| compound | space group | system | method | remark | result |
|---|---|---|---|---|---|
| amorphous As15Ge30Te55 | - | - | ML-r2SCAN+rVV10 | a learned potential made the glass | ρ 5.3 g/cm³ |
| Sr2MgWO6 | I4/m | Al on Mg's site | ML-hybrid DFT (HSE06) | further charges may be stable | trap level E$_t$ − E$_v$ (0/+) 4.0 eV |